Approximate values: calculated results with some random noise added.

For the segregation energy from bulk In0.5Ga0.5P of Sc replacing Al, Ga or In at the interface of In0.5Al0.5P grown on (001) In0.5Ga0.5P (1.55×10¹⁴ atoms/cm²), approximate HSE06 yields -0.08 eV.
For the segregation energy from bulk In0.25Ga0.75As of the Zn-for-Ga or Zn-for-In substitution at the heterointerface of In0.25Ga0.75As on (001)-oriented GaAs (1.56×10¹⁴ atoms/cm²), approximate HSE06 yields about 0.0 eV.
Estimated segregation energy from bulk Al0.25Ga0.75N for Al0.25Ga0.75N on (0001) GaN with Bi substitution for N at the interface (2.85×10¹⁴ atoms/cm²) (approximate HSE06): about -0.41 eV.
The approximate HSE06 data give the interface segregation energy E_seg with respect to bulk Si for an interfacial Sb_Ge or Sb_Si defect in the Si0.5Ge0.5/Si(111) heterostructure (1.95×10¹⁴ atoms/cm²) (remark: the alloy is an ordered stand-in) as about -0.02 eV.
